# Properties predicted by machine learning

ML-r2SCAN+rVV10 run on amorphous P67B20Zr13 oxide (remark: a learned potential made the glass) finished: Young's modulus = 56 GPa
ML-r2SCAN+rVV10 run on K3MgCl5 (I4/mcm) finished: mean electron effective mass = 0.45 electron masses